A fitted model's guesses for real and hypothetical materials

formula  symmetry  method  R at λ = 550 nm [%]
Ru$_{12}$Ga$_{3}$Al  No. 123  ML-r2SCAN  68.8